Learned estimates of DFT results for real and hypothetical materials.

1. Sr2AuGa6 in P-3m1: ML-DFT-r2SCAN daylight through a 10 nm film 24.5 %
2. holmium bismuth antimonide Ho2BiSb4 in P-4m2, no. 115: ML-r²SCAN+rVV10 daylight through a 10 nm film 28.3 %
3. BaAgInGa2 intermetallic in Imm2, no. 44: ML-DFT-r2SCAN daylight through a 10 nm film 23.9 %
4. TaFr2Te3O12 in R-3m, no. 166: ML-DFT-r2SCAN daylight through a 10 nm film 97 %
5. yttrium tin carbide Y7Sn3C2 in Cmmm, no. 65: ML-DFT-r2SCAN daylight through a 10 nm film 27.3 %
6. La4MgIn3 in I4/mmm: ML-DFT-r2SCAN daylight through a 10 nm film 22.0 %
7. V5Ga5Al2 intermetallic in P2/m, no. 10: ML-DFT-r2SCAN daylight through a 10 nm film 20.8 %
8. Ta5Al4V5Cr2 intermetallic in P6_3mc, no. 186: ML-DFT-r2SCAN daylight through a 10 nm film 16.2 %
9. La4Co2In5 in P2/m: ML-DFT-r2SCAN daylight through a 10 nm film 25.7 %
10. Eu2Y3Cu2Sn5 intermetallic in P31m, no. 157: ML-DFT-r2SCAN daylight through a 10 nm film 25.6 %
11. Sc2GeTe in I4_1/amd, no. 141: ML-r²SCAN+rVV10 daylight through a 10 nm film 32.3 %
12. Ca2ScPd9 intermetallic in R-3m, no. 166: ML-DFT-r2SCAN daylight through a 10 nm film 25.5 %
13. HfPu4O4S5 in I4/mmm: ML-DFT-r2SCAN daylight through a 10 nm film 69.0 %
14. La4Sn4Bi4Pd3Rh3 in P1: ML-r²SCAN+rVV10 daylight through a 10 nm film 27.5 %
15. nickel ruthenium silicide Ni3RuSi2 in Pmc2_1, no. 26: ML-DFT-r2SCAN daylight through a 10 nm film 23.9 %
16. La3Mg2Ga intermetallic in P4/mmm, no. 123: ML-DFT-r2SCAN daylight through a 10 nm film 24.0 %